Approximate values: calculated results with some random noise added.

In this work, the ΦBn for NbGe2 on InP(001) (remark: this method failed a lab check: a barrier's change between two contacts on one III–V crystal; this method failed a lab check: a barrier's change between two nitrides or other such compounds on Si or Ge) at the approximate r²SCAN with HSE06 band edges level is 0.12 eV.
The approximate r²SCAN+rVV10 with HSE06 band edges number for the ΦBn of the WSi₂ (110)/single-layer phosphorene contact (remark: this method failed a lab check: a barrier's change between two contacts, against spectra) is -0.36 eV.
Entry for ScCu2Ga on CdSe(0001) (remark: this method failed its lab check): approximate r²SCAN with HSE06 band edges ΦBn = -0.7 eV.
The approximate r²SCAN+rVV10 with HSE06 band edges data give the ΦBn for the Nb₂O₅ (111)/Pb (001) interface as 0.40 eV.
For YCu₂ on a GaSb (001) substrate (remark: this method failed its lab check), the ΦBn at the approximate r²SCAN with HSE06 band edges level of theory is about 0.5 eV.
Approximate r²SCAN+rVV10 with HSE06 band edges ΦBn for Sc(0001) on LaScO3(010) (orthorhombic perovskite structure): about 1.4 eV.
Approximate r²SCAN with HSE06 band edges | Er₂Pt on a β-Ga₂O₃ (-201) substrate (remark: this method failed its lab check; 4f levels left out) | ΦBn | about -0.50 eV
Applied to Pd2Ge on CdTe(110) (remark: this method failed a lab check: a barrier's change between two contacts on one III–V crystal; this method failed a lab check: a barrier's change between two nitrides or other such compounds on Si or Ge), approximate r²SCAN with HSE06 band edges gives the ΦBn as about 0.45 eV.
[approximate r²SCAN with HSE06 band edges] The ΦBn for CaGe on a β-Ga₂O₃ (001) substrate (remark: this method failed its lab check) is about -0.3 eV.
Using approximate r²SCAN with HSE06 band edges, we find that the ΦBn for V₃Si on a Si (001) substrate, with Te segregation (remark: this method failed its lab check) is about 0.4 eV.
Approximate r²SCAN+rVV10 with HSE06 band edges | Cr(110) on NaF(001) (rock salt structure) | ΦBn | 3.2 eV
Applied to V₃Si on a ZnO (000-1) substrate (remark: this method failed its lab check), approximate r²SCAN with HSE06 band edges gives the ΦBn as 0.3 eV.
Within the approximate r²SCAN with hybrid band edges approximation, the conduction band offset (CBO, HfTiO₄ minus InAlAs₂) for amorphous HfTiO4 on InAlAs2 (remark: a learned potential made the glass; this method failed its lab check) takes the value about 0.43 eV.
